Values estimated by a neural network for possibly hypothetical materials (not first-principles results).

Calculations on BaBi3F4ITe3 [P3m1, No. 156] with ML-r2SCAN+rVV10 shifted to the HSE06 gap yield an onset of direct absorption at 10 per μm of 2.46 eV.

With ML-r2SCAN shifted to the HSE06 gap, we obtain for Ge3O8Ti [I-42m, No. 121] an onset of direct absorption at 10 per μm of 5.32 eV.

With ML-r2SCAN shifted to the HSE06 gap, we obtain for Al4F7O4Y [P-1, No. 2] an onset of direct absorption at 10 per μm of 8.80 eV.

With ML-r2SCAN shifted to the HSE06 gap, we obtain for H2Li2OSe [Pm, No. 6] an onset of direct absorption at 10 per μm of 5.26 eV.

Calculations on lithium neodymium beryllium fluoride (LiNdBe2F8) [P21, No. 4] with ML-r2SCAN shifted to the HSE06 gap yield an onset of direct absorption at 10 per μm of 10.19 eV.

With ML-r2SCAN+U shifted to the HSE06 gap, we obtain for AsCr6Ho2O18Tc3 [P42/nnm, No. 134] an onset of direct absorption at 10 per μm of 3.03 eV.

With ML-r2SCAN shifted to the HSE06 gap, we obtain for AgF6GeK [P-31c, No. 163] an onset of direct absorption at 10 per μm of 8.20 eV.

With ML-r2SCAN+rVV10 shifted to the HSE06 gap, we obtain for B4GaGeH14 [Pnma, No. 62] an onset of direct absorption at 10 per μm of 6.26 eV.

With ML-r2SCAN shifted to the HSE06 gap, we obtain for tin holmium sulfide (SnHo2S4) [Pnma, No. 62] an onset of direct absorption at 10 per μm of 3.19 eV.

With ML-r2SCAN shifted to the HSE06 gap, we obtain for indium magnesium scandium selenide (In3MgScSe4) [P-43m, No. 215] an onset of direct absorption at 10 per μm of 2.58 eV.

With ML-r2SCAN+rVV10 shifted to the HSE06 gap, we obtain for Ag2Cl24Mg3OsTc3 [P-1, No. 2] an onset of direct absorption at 10 per μm of 1.86 eV.

With ML-r2SCAN shifted to the HSE06 gap with spin–orbit coupling, we obtain for Be2Cl8KSb [R-3, No. 148] an onset of direct absorption at 10 per μm of 3.70 eV.

Calculations on Ag3Al2GaS12Si3 [P-1, No. 2] with ML-r2SCAN+rVV10 shifted to the HSE06 gap yield an onset of direct absorption at 10 per μm of 4.36 eV.

Calculations on C3H16N6O2Te3 [R3, No. 146] with ML-r2SCAN+rVV10 shifted to the HSE06 gap yield an onset of direct absorption at 10 per μm of 2.93 eV.

Calculations on tavorite-type lithium titanium oxyphosphate with ML-r2SCAN shifted to the HSE06 gap yield an onset of direct absorption at 10 per μm of 5.21 eV.

Calculations on BaMn3P4S14 [P63/m, No. 176] with ML-r2SCAN+U shifted to the HSE06 gap yield an onset of direct absorption at 10 per μm of 3.74 eV.

Calculations on manganese orthotitanate [P-1, No. 2] with ML-r2SCAN+U shifted to the HSE06 gap yield an onset of direct absorption at 10 per μm of 3.14 eV.

With ML-r2SCAN shifted to the HSE06 gap, we obtain for BCdMg2N3 [R3c, No. 161] an onset of direct absorption at 10 per μm of 3.62 eV.

Calculations on Co4Ag5Pb3O3F22 [P3] with ML-r2SCAN+U shifted to the HSE06 gap yield an onset of direct absorption at 10 per μm of 1.60 eV.

Calculations on RbCaPuBr6 [P-31c] with ML-r2SCAN+rVV10 shifted to the HSE06 gap yield an onset of direct absorption at 10 per μm of 6.15 eV.

With ML-r2SCAN+U shifted to the HSE06 gap, we obtain for niobium cobalt oxide (NbCoO4) [I-4, No. 82] an onset of direct absorption at 10 per μm of 3.59 eV.

Calculations on BiMgO6VZn [R3, No. 146] with ML-r2SCAN shifted to the HSE06 gap yield an onset of direct absorption at 10 per μm of 3.83 eV.

Calculations on Br2NpSe2 [C2/m, No. 12] with ML-r2SCAN+rVV10 shifted to the HSE06 gap yield an onset of direct absorption at 10 per μm of 2.04 eV.

Calculations on Rb2RuCl6 [P-1] with ML-r2SCAN+rVV10 shifted to the HSE06 gap yield an onset of direct absorption at 10 per μm of 2.46 eV.

Calculations on ordered Sr0.75Ca0.25O [P4/mmm, No. 123] with ML-r2SCAN+rVV10 shifted to the HSE06 gap yield an onset of direct absorption at 10 per μm of 5.49 eV.

With ML-r2SCAN+rVV10 shifted to the HSE06 gap, we obtain for Ca6Zn3Sb3As2N [Pmmn] an onset of direct absorption at 10 per μm of 2.12 eV.

With ML-r2SCAN shifted to the HSE06 gap, we obtain for Pr3Si2O8Cl [P-1] an onset of direct absorption at 10 per μm of 7.18 eV.

With ML-r2SCAN shifted to the HSE06 gap, we obtain for indium cobalt oxide (InCo3O6) [Cm, No. 8] an onset of direct absorption at 10 per μm of 3.50 eV.

Calculations on Hg3O2Cl2 [I213] with ML-r2SCAN+rVV10 shifted to the HSE06 gap yield an onset of direct absorption at 10 per μm of 3.71 eV.

Calculations on Zr3TeI7 [P3m1] with ML-r2SCAN+rVV10 shifted to the HSE06 gap yield an onset of direct absorption at 10 per μm of 1.59 eV.

With ML-r2SCAN shifted to the HSE06 gap, we obtain for Ca7MoN6 [Pbcn] an onset of direct absorption at 10 per μm of 1.79 eV.

With ML-r2SCAN shifted to the HSE06 gap, we obtain for Ge2O7Rb4Zn [P-1, No. 2] an onset of direct absorption at 10 per μm of 5.86 eV.